Learned estimates of DFT results for real and hypothetical materials

R-3c LaAlO3(10-14)/Immm Na2PtO2(010) interface
functional: ML-r²SCAN+rVV10
remark: this method failed a lab check
W_sep: 1.34 J/m^2

P2_13 CoSi(100)/R-3m Sb(0001) interface
functional: ML-r²SCAN+rVV10
remark: this method failed a lab check
W_sep: 1.28 J/m^2